| compound | space group | system | functional | remark | result |
|---|---|---|---|---|---|
| 1L ZrS₂ contacted by AuAl₂ (111) | - | - | ML-r²SCAN+rVV10 | - | unrelaxed work of separation W_sep 1.03 J/m² |
| Tl4GeSiS6 | P1 | - | ML-r²SCAN+rVV10 | - | valence-band hole effective mass 1.09 m_e |
| Ge₃N₄ | Fd3̄m | N_Ge | ML-hybrid DFT (HSE06) | further charges may be stable | trap level Et − Ev (+1/0) 1.63 eV |
| SiWOxNy glass (Si:W = 79:21, O:N = 49:51) | - | - | ML-DFT (r2SCAN) | a learned potential made the glass | static dielectric constant 8.2 |
| GaAs (110) with a PdCoO₂ (0001) overlayer | - | - | ML-r²SCAN+rVV10 with HSE06 band edges | this method failed a lab check | Schottky barrier Φn 0.74 eV |
| Os₂Be₂AlSiH | P1 | - | ML-DFT (r2SCAN) | - | shear modulus 136 GPa |
| CsRbSn2As2 | P3m1 | - | ML-DFT (r2SCAN) | - | electronic contribution to the dielectric constant from r2SCAN 9.3 |
| (110)-oriented TaMn₂NiGe₂O₁₁ surface | P1̄ | from the bulk band edges | ML-hybrid DFT (HSE06) | - | E_vac − E_VBM 7.85 eV |
| Ti₀.₅₄Ta₀.₄₁Si₀.₀₅O₂.₂₀₅ glass | - | - | ML-r²SCAN+rVV10 | a learned potential made the glass | material density 5.63 g/cc |
| (001)-oriented C₁₀H₉ClO₃ surface | P1̄ | - | ML-DFT (r2SCAN) | - | Ead of S using r²SCAN 0.52 eV |
| bilayer MnSb2O3Br2 | - | - | ML-r²SCAN+rVV10 | this method failed a lab check | work of separation W_sep 0.270 J/m² |
| In₀.₄₂Sn₀.₃₆Ga₀.₂₂O₁.₆₈ glass | - | - | ML-r²SCAN+rVV10 | a learned potential made the glass | formation energy E_f -1.81 eV/atom |
| (0001)-oriented ordered K₂Al₀.₂₅Ga₀.₇₅TlTe₄ surface | R3̄m | from the bulk band edges | ML-r²SCAN+rVV10 | - | E_vac − E_VBM 4.72 eV |
| interface of InGaAs (56.25% In) with In₀.₇₅Al₀.₂₅As₀.₁₈₇₅P₀.₈₁₂₅ on InP(001) | - | - | ML-HSE06 + spin-orbit coupling | this method failed a lab check | conduction band offset Ec(In₀.₇₅Al₀.₂₅As₀.₁₈₇₅P₀.₈₁₂₅) − Ec(In₀.₅₆₂₅Ga₀.₄₃₇₅As) 0.57 eV |
| LaTi8O7 | Cmmm | - | ML-DFT (r2SCAN) | - | K0 188 GPa |
| Ti₄Co₇Si₆ | P6₃mc | - | ML-DFT (PBEsol) | - | shear modulus 113 GPa |
| (112̄0)-oriented BeCd₄S₅ surface | R3m | from the bulk band edges | ML-r²SCAN+rVV10 | - | E_vac − E_VBM 6.18 eV |
| InVO₃ | I2₁2₁2₁ | Inᵢ | ML-r²SCAN with HSE06 band edges | further charges may be stable | trap level Et − Ev (+1/0) 2.08 eV |
| interface of GaAs with ZnSSe (62.5% Se) on In₀.₆₈₇₅Ga₀.₃₁₂₅As(001) | - | - | ML-HSE06 + spin-orbit coupling | this method failed a lab check | valence band offset Ev(GaAs) − Ev(ZnS₀.₃₇₅Se₀.₆₂₅) 0.91 eV |
| AlAs0.0625Sb0.9375/InP0.5Sb0.5 on InAs(001) | - | - | ML-HSE06 + spin-orbit coupling | this method failed a lab check | valence band offset Ev(AlAs₀.₀₆₂₅Sb₀.₉₃₇₅) − Ev(InP₀.₅Sb₀.₅) -0.13 eV |
| amorphous Si0.62Al0.19W0.19Ox | - | - | ML-r²SCAN with HSE06's shift | a learned potential made the glass; this method failed a lab check | estimated E_Tauc 4.61 eV |
| Li₂O₂ | C2/m | Hᵢ | ML-DD-RSH-CAM | further charges may be stable | trap level Et − Ev (+1/0) 2.43 eV |
| Bi₂TeSe₂ | R3m | - | ML-r²SCAN+rVV10 | without LO-TO splitting | ω_max(Γ) 171 cm⁻¹ |
| Bi (0001) bonded to bixbyite-type Y₂O₃ (110) | - | - | ML-r²SCAN+rVV10 with HSE06 band edges | - | Schottky barrier Φn 3.09 eV |